Predictions of a model fitted to DFT for known or invented materials (not calculations)

Task: estimate the ML-r2SCAN+rVV10 result for Bi(0001) bonded to MnP-structured NiGe(011) (remark: this method failed a lab check).
Answer: interfacial work of separation 0.84 J/m^2

Task: estimate the ML-r2SCAN+rVV10 result for Co(0001) bonded to ζ-Fe2N-structured Mo₂C(111) (remark: this method failed a lab check).
Answer: interfacial work of separation 3.70 J/m^2